# ML estimates for real and hypothetical materials (not first-principles results)

crystal  space group  method  T_Debye [K]
Ba2AlMoO6  R-3m  ML-r2SCAN  455
Ho2ZnS4  Pnma  ML-r2SCAN  280